Formula	Space group	Functional	Volume [Å³ per atom]
Mn$_{2}$Pt$_{2}$Y	I4/mmm	ML-r²SCAN	18.4
BiCuFeNiS$_{4}$	P-3	ML-r2SCAN+rVV10	19.3
CaF$_{11}$GaLi$_{2}$Pb	P2$_{1}$	ML-r2SCAN+rVV10	12.0
BaGd$_{2}$H$_{2}$MgO$_{6}$	P-3m1	ML-r2SCAN+rVV10	12.4
Ga$_{5}$MgPd$_{6}$	Cmmm	ML-r²SCAN	14.7
CoN$_{5}$Sc$_{2}$W	Cmc2$_{1}$	ML-r²SCAN	11.4
PbS$_{8}$Zr$_{4}$	R-3m	ML-r²SCAN	24.9
CoFe$_{3}$Mn$_{6}$N$_{2}$	P3m1	ML-r²SCAN	11.3
Sc3GeSe2	Immm	ML-r²SCAN	20.6
AgO$_{12}$P$_{3}$Pb$_{2}$Zn$_{2}$	I4$_{1}$/acd	ML-r2SCAN+U	12.9
Mg4Rh4Pd3Ge6	Pm-3n	ML-r²SCAN	15.9
Ta2EuB44P8S12	R-3m, #166	ML-r²SCAN	11.5
FeIn3Ga6O12N2	P3m1	ML-r²SCAN	11.4
Fe$_{9}$Ga$_{4}$NbU	I4/mcm	ML-r²SCAN	13.9
La3GaO6	P21/c	ML-r²SCAN	14.8
N$_{2}$Si$_{7}$	P2/c	ML-r²SCAN	15.9
Ba11Mg9Zn4	Cmmm	ML-r²SCAN	37.8
AlFe$_{2}$N$_{2}$Ni	P-3m1	ML-r²SCAN	9.62
Cl$_{3}$CsKLi	Cmcm	ML-r2SCAN+rVV10	29.4
AuCd$_{4}$Mg$_{3}$	R-3m	ML-r²SCAN	20.2
NiPd$_{4}$Sr	F-43m	ML-r²SCAN	17.4
Br$_{6}$CrInK$_{2}$	P2$_{1}$/c	ML-r2SCAN+U+rVV10	31.0
MgZn2Co12Ni8B4	C2/m	ML-r²SCAN	10.24
cubic zinc hexafluorozirconate	-	ML-r²SCAN	16.0